| formula | theory | remark | hole barrier from the first layer into the second [eV] |
|---|---|---|---|
| Al₀.₃₁₂₅Ga₀.₆₈₇₅As₀.₅₆₂₅P₀.₄₃₇₅/AlP heterojunction, coherently strained to (001)-oriented GaAs | ML-HSE06 + spin-orbit coupling | this method failed a lab check | 0.6 |
| Al0.75Ga0.25As0.375Sb0.625/In0.6875Al0.3125P on GaSb(001) | ML-HSE06 + spin-orbit coupling | this method failed a lab check | 0.5 |
| Hg₀.₁₂₅Cd₀.₈₇₅Te/Zn₀.₁₈₇₅Mg₀.₈₁₂₅Se₀.₁₂₅Te₀.₈₇₅ heterojunction, coherently strained to (001)-oriented CdTe | ML-HSE06 + spin-orbit coupling | this method failed a lab check | 0.6 |
| Cd0.375Mg0.625Se/MgS on Cd0.375Mg0.625Se(110) | ML-HSE06 + spin-orbit coupling | this method failed a lab check | 0.8 |
| In₀.₅₆₂₅Ga₀.₄₃₇₅P/In₀.₆₈₇₅Ga₀.₃₁₂₅P heterojunction, coherently strained to (001)-oriented ZnTe | ML-HSE06 + spin-orbit coupling | this method failed a lab check | 0.0 |
| In0.0625Al0.875Ga0.0625As/In0.5Al0.5P on Ge(001) | ML-HSE06 + spin-orbit coupling | this method failed a lab check | 0.3 |
| Zn₀.₁₈₇₅Cd₀.₈₁₂₅Se/In₀.₃₁₂₅Al₀.₆₈₇₅P heterojunction, coherently strained to (110)-oriented In₀.₃₇₅Al₀.₆₂₅As | ML-HSE06 + spin-orbit coupling | this method failed a lab check | -0.1 |
| GaAs₀.₅₆₂₅Sb₀.₄₃₇₅/Cd₀.₅Mg₀.₅S heterojunction, coherently strained to (001)-oriented MgS₀.₃₁₂₅Te₀.₆₈₇₅ | ML-HSE06 + spin-orbit coupling | this method failed a lab check | 2.0 |
| Si₀.₄₆₈₇₅Ge₀.₅Sn₀.₀₃₁₂₅/Zn₀.₂₅Cd₀.₃₇₅Mg₀.₃₇₅S heterojunction, coherently strained to (001)-oriented Si | ML-HSE06 + spin-orbit coupling | this method failed a lab check | 2.0 |
| In₀.₇₅Al₀.₁₈₇₅Ga₀.₀₆₂₅P/AlAs heterojunction, coherently strained to (110)-oriented In₀.₉₃₇₅Ga₀.₀₆₂₅P | ML-HSE06 + spin-orbit coupling | this method failed a lab check | -0.1 |
| GaAs/Cd₀.₂₅Mg₀.₇₅S heterojunction, coherently strained to (110)-oriented GaAs | ML-HSE06 + spin-orbit coupling | this method failed a lab check | 2.2 |
| ZnSe/Si₀.₃₁₂₅Ge₀.₆₈₇₅ heterojunction, coherently strained to (001)-oriented In₀.₃₇₅Al₀.₆₂₅As | ML-HSE06 + spin-orbit coupling | this method failed a lab check | -1.3 |
| In₀.₅₆₂₅Ga₀.₄₃₇₅As/In₀.₅Al₀.₅As₀.₈₇₅P₀.₁₂₅ heterojunction, coherently strained to (001)-oriented GaAs | ML-HSE06 + spin-orbit coupling | this method failed a lab check | 0.4 |
| Ge/Si0.71875Ge0.28125 on Si0.25Ge0.75(110) | ML-HSE06 + spin-orbit coupling | this method failed a lab check | 0.5 |
| Hg₀.₆₈₇₅Cd₀.₀₆₂₅Mg₀.₂₅S₀.₆₈₇₅Te₀.₃₁₂₅/Zn₀.₃₇₅Cd₀.₁₂₅Mg₀.₅Se heterojunction, coherently strained to (110)-oriented ZnTe | ML-HSE06 + spin-orbit coupling | this method failed a lab check | 0.6 |
| In₀.₁₂₅Ga₀.₈₇₅N/ZnO heterojunction, coherently strained to (0001)-oriented GaN | ML-HSE06 + spin-orbit coupling | this method failed a lab check | 0.1 |
| In0.1875Al0.0625Ga0.75As/In0.125Ga0.875As0.875Sb0.125 on GaAs(110) | ML-HSE06 + spin-orbit coupling | this method failed a lab check | -0.2 |
| In₀.₁₂₅Ga₀.₈₇₅Sb/In₀.₄₃₇₅Al₀.₅₆₂₅Sb heterojunction, coherently strained to (110)-oriented GaAs₀.₄₃₇₅Sb₀.₅₆₂₅ | ML-HSE06 + spin-orbit coupling | this method failed a lab check | 0.1 |
| GaAs₀.₆₈₇₅P₀.₃₁₂₅/Al₀.₃₇₅Ga₀.₆₂₅P₀.₅Sb₀.₅ heterojunction, coherently strained to (001)-oriented GaAs₀.₇₅Sb₀.₂₅ | ML-HSE06 + spin-orbit coupling | this method failed a lab check | -0.1 |
| In₀.₅₆₂₅Al₀.₄₃₇₅P/In₀.₆₈₇₅Ga₀.₃₁₂₅P heterojunction, coherently strained to (001)-oriented GaAs | ML-HSE06 + spin-orbit coupling | this method failed a lab check | -0.3 |
| In₀.₆₈₇₅Al₀.₀₆₂₅Ga₀.₂₅As/GaAs₀.₄₃₇₅Sb₀.₅₆₂₅ heterojunction, coherently strained to (001)-oriented InP | ML-HSE06 + spin-orbit coupling | this method failed a lab check | -0.4 |
| In₀.₂₅Al₀.₇₅P/Hg₀.₃₇₅Zn₀.₆₂₅S heterojunction, coherently strained to (001)-oriented GaAs | ML-HSE06 + spin-orbit coupling | this method failed a lab check | 0.3 |
| In₀.₁₂₅Al₀.₆₈₇₅Ga₀.₁₈₇₅As/GaAs heterojunction, coherently strained to (001)-oriented GaAs₀.₈₇₅P₀.₁₂₅ | ML-HSE06 + spin-orbit coupling | this method failed a lab check | -0.3 |
| InAs/Hg0.0625Mg0.9375S0.6875Te0.3125 on InAs(110) | ML-HSE06 + spin-orbit coupling | this method failed a lab check | 0.9 |
| GaAs₀.₀₆₂₅P₀.₉₃₇₅/GaAs₀.₁₂₅P₀.₈₇₅ heterojunction, coherently strained to (001)-oriented InP | ML-HSE06 + spin-orbit coupling | this method failed a lab check | 0.0 |
| Zn₀.₆₂₅Cd₀.₃₇₅Te/In₀.₆₈₇₅Ga₀.₃₁₂₅As heterojunction, coherently strained to (001)-oriented InAs | ML-HSE06 + spin-orbit coupling | this method failed a lab check | -0.1 |
| GaAs₀.₁₂₅P₀.₈₇₅/Hg₀.₁₈₇₅Zn₀.₈₁₂₅S₀.₅Se₀.₅ heterojunction, coherently strained to (001)-oriented GaP | ML-HSE06 + spin-orbit coupling | this method failed a lab check | 0.4 |
| Zn₀.₁₈₇₅Cd₀.₅₆₂₅Mg₀.₂₅S₀.₉₃₇₅Te₀.₀₆₂₅/In₀.₄₃₇₅Al₀.₅Ga₀.₀₆₂₅As heterojunction, coherently strained to (001)-oriented InP | ML-HSE06 + spin-orbit coupling | this method failed a lab check | -1.0 |
| In₀.₄₃₇₅Ga₀.₅₆₂₅As/In₀.₃₁₂₅Ga₀.₆₈₇₅P heterojunction, coherently strained to (001)-oriented InP | ML-HSE06 + spin-orbit coupling | this method failed a lab check | 0.2 |
| InP/In0.1875Al0.5625Ga0.25As on GaAs(001) | ML-HSE06 + spin-orbit coupling | this method failed a lab check | -0.1 |
| Si₀.₄₃₇₅Ge₀.₅Sn₀.₀₆₂₅/Si heterojunction, coherently strained to (001)-oriented Si | ML-HSE06 + spin-orbit coupling | this method failed a lab check | 0.7 |
| ZnS₀.₂₅Se₀.₇₅/Si heterojunction, coherently strained to (110)-oriented InP | ML-HSE06 + spin-orbit coupling | this method failed a lab check | -0.9 |